Rough figures, taken from calculations and perturbed at random.

The table lists the approximate r²SCAN (Ansatz, relaxing) segregation energy per defect for a Σ11(113) grain boundary in Cu with S for its roomy atom as about 0.10 eV.
Question: For a K3OI(110) [Pm-3m]/CaCN2(01-12) [R-3m] heterostructure, what is the conduction band offset Ec(K3OI) − Ec(CaCN2) in approximate r²SCAN+rVV10 with HSE06 band edges? Answer: about -0.01 eV.
Using approximate r²SCAN+rVV10 with HSE06 band edges, we find that the valence band offset Ev(MoSe2) − Ev(LaRhO3) for a MoSe2(0001) [P63/mmc]/LaRhO3(110) [Pnma] heterostructure is about -0.26 eV.
Note on V3B4(001) [Immm]/NbP(001) [I41md]: work of separation per unit area with approximate r²SCAN+rVV10 is 4.5 J m-2.
